Approximate values from a learned model for known or invented materials (not calculations).

Within ML-r2SCAN meta-GGA, SrSc2(P2O7)2 (space group P-1) is found to have a vibrational Helmholtz energy A_vib at 1000 K of -152 meV/atom.
Within ML-r2SCAN meta-GGA, GaCr3TiSe8 (space group R3m) is found to have a vibrational Helmholtz energy A_vib at 1000 K of -379 meV/atom.
O3-Na3Ni2SbO6 was studied in ML-r²SCAN+U, where its vibrational Helmholtz energy A_vib at 1000 K equals -216 meV/atom.
CuIn3P2Se2 (space group P-4m2) was studied in ML-r2SCAN meta-GGA, where its vibrational Helmholtz energy A_vib at 1000 K equals -416 meV/atom.
Within ML-r2SCAN meta-GGA, DySbO4 (space group I4/m) is found to have a vibrational Helmholtz energy A_vib at 1000 K of -214 meV/atom.
Ge2TeSe (space group Pmc2_1) was studied in ML-r2SCAN meta-GGA, where its vibrational Helmholtz energy A_vib at 1000 K equals -504 meV/atom.
Within ML-r²SCAN+U, Mn12SnO20 (space group I222) is found to have a vibrational Helmholtz energy A_vib at 1000 K of -195 meV/atom.
Within ML-r2SCAN meta-GGA, PbSnTeO6 (space group P-6c2) is found to have a vibrational Helmholtz energy A_vib at 1000 K of -240 meV/atom.
SrTcO3 (space group Pnma) was studied in ML-r²SCAN+U, where its vibrational Helmholtz energy A_vib at 1000 K equals -245 meV/atom.
Within ML-r²SCAN+rVV10, ThSb2Te3S (space group R-3m) is found to have a vibrational Helmholtz energy A_vib at 1000 K of -524 meV/atom.
Cu3Be2O5 (space group C2) was studied in ML-r²SCAN+U, where its vibrational Helmholtz energy A_vib at 1000 K equals -166 meV/atom.
Within ML-r²SCAN+U, Ca2CrVO6 (space group Fm-3m) is found to have a vibrational Helmholtz energy A_vib at 1000 K of -207 meV/atom.
Within ML-r2SCAN meta-GGA, Ac2CuN2F2 (space group I4/mmm) is found to have a vibrational Helmholtz energy A_vib at 1000 K of -333 meV/atom.
SrIr(SO4)2 (space group C2/c) was studied in ML-r2SCAN meta-GGA, where its vibrational Helmholtz energy A_vib at 1000 K equals -177 meV/atom.
Within ML-r2SCAN meta-GGA, BaCaY2F10 (space group I4/mmm) is found to have a vibrational Helmholtz energy A_vib at 1000 K of -293 meV/atom.
Within ML-r2SCAN meta-GGA, Nb2C (space group P-31m) is found to have a vibrational Helmholtz energy A_vib at 1000 K of -236 meV/atom.